Surrogate-model predictions

{"formula": "diamond cubic elemental silicon", "sg": "Fd-3m", "case": "complex of Mn in an interstitial position and N in an interstitial position (Mn_i–N_i)", "xc": "ML-HSE06", "complex binding energy (neutral defects, energy released on pairing) [eV]": 2.47}
{"formula": "zinc-blende cadmium(II) telluride", "sg": "F-43m", "case": "He diffusing interstitially, q=0", "xc": "ML-HSE06", "migration barrier [eV]": 0.54}
{"formula": "ZrO2", "sg": "P21/c", "case": "C migration by the vacancy mechanism, monoclinic, on O's site, paired with a vacancy of O, charge +2", "xc": "ML-predicted HSE06", "migration barrier [eV]": 2.25}
{"formula": "4H-SiC", "sg": "P63mc", "case": "Cu on Si's site next to vanadium (V, which isn't a vacancy) on Si's site", "xc": "ML-estimated HSE06", "complex binding energy (Fermi level at the conduction band minimum, energy released on pairing) [eV]": -0.72}
{"formula": "ferroelectric orthorhombic hafnium dioxide", "case": "complex of substitutional Ta on the Hf site and substitutional W on the Hf site (Ta_Hf–W_Hf)", "xc": "ML-predicted HSE06", "remark": "shallow levels aren't counted", "ε(+2/+1) − Ev [eV]": 3.32}
{"formula": "cubic diamond (carbon)", "case": "complex of a Si substitutional and a C interstitial (Si_C–C_i)", "xc": "estimated HSE06", "complex binding energy (Fermi level in the middle of the gap, energy released on pairing) [eV]": 1.21}
{"formula": "hexagonal boron nitride", "case": "complex of substitutional Si on the B site and Fe in an interstitial position (Si_B–Fe_i)", "xc": "surrogate HSE06", "remark": "shallow levels aren't counted", "ε(+1/0) − Ev [eV]": 2.97}
{"formula": "TaC", "sg": "Fm-3m", "case": "Cr migration by the vacancy mechanism, rock-salt, on C's site, paired with a vacancy of C", "xc": "ML-estimated r²SCAN", "migration barrier [eV]": 4.33}
{"formula": "wurtzite ZnO", "sg": "P63mc, #186", "case": "defect pair of Nb replacing Zn and K replacing Zn", "xc": "estimated HSE06", "remark": "shallow levels aren't counted", "ε(+1/0) − Ev [eV]": 2.49}
{"formula": "ordered Hf0.5Zr0.5O2", "sg": "Pc", "case": "complex of substitutional F on the O site and substitutional I on the O site (F_O–I_O), chemically ordered alloy", "xc": "surrogate HSE06", "remark": "shallow levels aren't counted", "ε(0/-2) − Ev [eV]": 5.11}
{"formula": "zinc-blende gallium monophosphide", "case": "complex of substitutional S on the P site and Co in an interstitial position (S_P–Co_i)", "xc": "ML-predicted HSE06", "complex binding energy (neutral defects, energy released on pairing) [eV]": 0.65}
{"formula": "InGaZnO4 (indium gallium zinc oxide)", "sg": "P2/m", "case": "complex of substitutional Y on the Ga site and Fe in an interstitial position (Y_Ga–Fe_i), chemically ordered alloy", "xc": "estimated HSE06", "remark": "shallow levels aren't counted", "Ec − ε(+2/+1) [eV]": 1.32}